Estimates, from a fitted model

Columns: ML-estimated atomic volume Ω [Å³]; ML-estimated hardness [GPa]; ML-estimated thermal conductivity [W/(m K)]; ML-estimated Debye temperature [K]
CsO10RbTe3: 15.71 4.92 2.52 323
Ag2Al7Y3: 19.33 5.2 22.2 399
Ba4Br2N4W: 25.2 2.73 1.39 182
As2Mn3O12Si3: 12.30 5.5 2.17 467
Nd2S4Zn: 22.7 3.32 1.56 286
TbH20C4Br3N8O6: 11.23 0.77 1.23 270
BrK2O2Tb (P21/m): 22.1 1.57 1.73 262
LiN2Ta (I-42d): 11.00 10.9 8.4 413